Machine-learning estimates, not calculations

We ran ML-estimated HSE06 on interstitial Ni next to the O interstitial in germanium and found that its binding energy (positive if they attract) (between neutral defects) is 0.37 eV.
We ran surrogate r2SCAN on interstitial Cr in charge state +1 in silicon and found that its kinetic barrier to long-range diffusion is 0.76 eV.
When interstitial Cl next to interstitial Zn in wurtzite ZnO is calculated with ML-HSE06, the binding energy for Cl_i(+1) + Zn_i(+2) + 2 e⁻ → Cl_i–Zn_i(+1) is -0.12 eV.
We ran ML-HSE06 on S occupying one Si site as a nearest neighbour of a vacancy left by a missing Ge atom in SiGe, ordered as zinc blende (the real alloy is random) and found that its stabilization energy of the pair in S_Si(+1) + v_Ge(-1) → S_Si–v_Ge(0) is 2.39 eV.
We ran estimated HSE06 on the first-neighbour pair formed by Cu at an interstitial site and substitutional Ga on the O site in theta-Al2O3 and found that its fixed-charge binding energy for Ga_O(+3) + Cu_i(+2) → Ga_O–Cu_i(+5) is -1.54 eV.
We ran ML-estimated HSE06 on the nearest-neighbour pair of a single Al atom replacing Si and interstitial Fe in α-quartz SiO2 and found that its complex binding energy, Al_Si(-1) + Fe_i(0) → Al_Si–Fe_i(-1) is 0.21 eV.
We ran ML-predicted HSE06 on one Ca atom in place of a host Ga atom with a single In vacancy as its nearest neighbour in In0.5Ga0.5As, with In and Ga in alternate (001) planes (the real alloy is mostly random) and found that its complex binding energy, Ca_Ga(-1) + v_In(0) + h⁺ → Ca_Ga–v_In(0) is 1.05 eV.
When Ti_Cd–V_Cd pair with charge 0 in CdTe (space group F-43m) (zinc-blende) is calculated with surrogate HSE06, the migration barrier is 1.46 eV.
When a complex of a Ca_Ge substitution and interstitial chlorine in rutile GeO2 (space group P42/mnm) is calculated with ML-predicted HSE06 (remark: shallow levels aren't counted), the location of ε(+3/+2) above the valence band edge is 0.13 eV.
We ran ML-estimated HSE06 on the La_Be-Si_Be complex in wurtzite BeO (space group P63mc) and found that its binding energy (positive if they attract) (La_Be(-1) + Si_Be(0) → La_Be–Si_Be(-1)) is 2.16 eV.
When Ge substituting for Ca as a nearest neighbour of C substituting for Ca in fluorite CaF2 is calculated with ML-HSE06, the fixed-charge binding energy (q = -2) is 2.56 eV.
When a single Cl atom replacing O as a nearest neighbour of a single Ca atom replacing Sn in rutile SnO2 (space group P42/mnm) is calculated with ML-predicted HSE06, the binding energy (positive if they attract) (Ca_Sn(0) + Cl_O(+1) → Ca_Sn–Cl_O(+1)) is 1.22 eV.
We ran ML-predicted r2SCAN on the +2 state of Ru in interstitial configuration in orthorhombic Si2N2O and found that its activation energy for migration is 0.92 eV.
We ran ML-estimated HSE06 on Li on Ti's site next to interstitial Ni in tetragonal SrTiO3 and found that its charge-neutral pair binding energy is 4 eV.
We ran estimated HSE06 on Be on In's site next to La on In's site in bixbyite In2O3 (space group Ia-3) and found that its defect-pair binding energy for Be_In(+1) + La_In(0) → Be_In–La_In(+1) is 0.77 eV.
We ran ML-predicted HSE06 on an oxygen atom at an interstitial site beside boron on the gallium site in beta-Ga2O3 and found that its neutral-state association energy is 0.78 eV.
When magnesium substituting for gallium next to a copper interstitial in wurtzite GaN (space group P63mc) is calculated with estimated HSE06, the binding energy associated with Mg_Ga(-1) + Cu_i(+1) → Mg_Ga–Cu_i(0) is 0.88 eV.
When Sn on Ga's site next to interstitial Mn in zinc-blende GaAs is calculated with surrogate HSE06, the binding energy (positive if they attract) (between neutral defects) is 0.13 eV.
We ran surrogate HSE06 on substitutional Ga on the P site directly beside a single O interstitial in cubic InP (space group F-43m) (remark: shallow levels aren't counted) and found that its 0/-1 ionization level above the VBM is 0.94 eV.
When a vacancy of C next to interstitial Ni in 4H-SiC is calculated with ML-estimated HSE06, the binding energy (positive if they attract) (Fermi level at mid-gap) is 1.91 eV.
When a complex of substitutional beryllium on the hafnium site and interstitial vanadium in polar orthorhombic hafnium dioxide (space group Pca21) is calculated with estimated HSE06, the binding energy of the complex ((Be_Hf–vanadium_i)••• formed from Be_Hf× + vanadium_i•••, positive if bound) is 2.02 eV.
We ran ML-HSE06 on a complex of an extra, interstitial C atom and a Ni interstitial in zinc-blende GaP (space group F-43m) and found that its stabilization energy of the pair in C_i(-1) + Ni_i(0) → C_i–Ni_i(-1) is 0.9 eV.
We ran ML-r2SCAN on Ag migration by the interstitial mechanism in C (space group Fd-3m) (diamond-cubic, charge 0) and found that its activation energy for migration is 1.78 eV.
When a nearest-neighbor pair of a vacant N site and Ga on the Si site in beta-Si3N4 (space group P63/m) is calculated with ML-HSE06, the E_B (neutral) is 4.08 eV.